Ni2Pd4Pt3 (C2/m, no. 12) was studied in ML-r²SCAN, where its AU equals 0.77.
Within ML-r²SCAN, Hf5Pt3 (P-4m2, no. 115) is found to have an AU of 0.54.